| crystal | space group | theory | result |
|---|---|---|---|
| N2H3I3 | P21/m | ML-r²SCAN+rVV10 | hole effective mass mh* 0.7 m_e |
| Cr₄Te₃Mo₂O₂₄ | No. 164 | ML-r²SCAN+rVV10 | predicted band-gap energy 1.7 eV |